Ca$_{2}$CuBi$_{4}$ in Amm2 by ML-DFT-r2SCAN → predicted band gap with spin-orbit coupling 0.0 eV
WSi$_{2}$As$_{4}$ in P$\bar{6}$m2 by ML-DFT-r2SCAN → predicted band gap with spin-orbit coupling 0.7 eV
Hf$_{5}$Zr$_{5}$Fe$_{5}$As$_{2}$O$_{3}$ in F$\bar{4}$3m by ML-DFT-r2SCAN → predicted band gap with spin-orbit coupling 0.0 eV
CaCrTeO$_{6}$ in P312 by ML-DFT-r2SCAN → predicted band gap with spin-orbit coupling 0.7 eV